Estimates for ideal, clean interfaces

When Fm-3m ThSe(100) on R-3m Ti5Al2C3(0001) is calculated with estimated r²SCAN+rVV10, the work of separation is 2.27 J/m².

We ran estimated r²SCAN+rVV10 on AuSn4(010) deposited on ZrPtGe(001) and found that its work of separation is 2.13 J/m².

When a Cu(001)/Sr-terminated SrSnO3(010) stack is calculated with estimated r²SCAN+rVV10 (remark: this method failed a lab check: a work of adhesion's change between two substrates), the work of separation is 1.08 J/m².

We ran estimated r²SCAN+rVV10 on Al(110) deposited on RbErS2(10-11) (remark: this method failed a lab check: work of separation) and found that its work of separation is 0.67 J/m².

We ran estimated r²SCAN+rVV10 on I4/m Zr5Te4(110) on Cmc21 BaZnF4(110) (remark: this method failed a lab check: work of separation) and found that its work of separation is 0.84 J/m².

When a Sc(0001)/SrF2(110) stack is calculated with estimated r²SCAN+rVV10 (remark: this method failed a lab check: a work of adhesion's change between two substrates), the work of separation is 0.84 J/m².

We ran estimated r²SCAN+rVV10 on B13C2(01-12) deposited on CaPtF6(11-20) (remark: this method failed a lab check: work of separation) and found that its work of separation is 2.29 J/m².

When TiRu(110) deposited on Ba3SnO(110) is calculated with estimated r²SCAN+rVV10, the work of separation is 1.57 J/m².

We ran estimated r²SCAN+rVV10 on a CoAl(110)/MgF2(110) stack (remark: this method failed a lab check: a work of adhesion's change between two substrates) and found that its work of separation is 0.62 J/m².

We ran estimated r²SCAN+rVV10 on SiO2(100) [I-42d] deposited on MgTe2(110) and found that its work of separation is 2.11 J/m².

When Ni2Ge(100) deposited on K(100) is calculated with estimated r²SCAN+rVV10, the work of separation is 1.28 J/m².

When Zr(0001) on LaAlO3(10−10) (rhombohedral perovskite structure) is calculated with estimated r²SCAN+rVV10 (remark: this method failed a lab check: a work of adhesion's change between two substrates), the work of separation is 2.47 J/m².

When MgSe2(100) deposited on BiF3(010) is calculated with estimated r²SCAN+rVV10, the work of separation is 0.71 J/m².

We ran estimated r²SCAN+rVV10 on Pm-3m YPt3(110) on I-42d CdGeAs2(110) (remark: this method failed a lab check: work of separation) and found that its work of separation is 3.05 J/m².

When Ti2N(110) deposited on NiGe(001) is calculated with estimated r²SCAN+rVV10, the work of separation is 4.18 J/m².

We ran estimated r²SCAN+rVV10 on Ni3Sn4(100) deposited on La2O2S(0001) (remark: this method failed a lab check: work of separation) and found that its work of separation is 1.29 J/m².